Estimated by a model fitted to DFT

cubic Sc2O3 (space group Ia-3), Ga on Sc's site next to Sr on Sc's site; estimated HSE06 (remark: shallow levels aren't counted); transition level above valence band (+1/0) 0.67 eV
monoclinic ZrO2, Mo in place of one Zr atom paired with Ta at a Zr site; estimated HSE06; Fermi-level-dependent binding energy at the conduction band's bottom 0.14 eV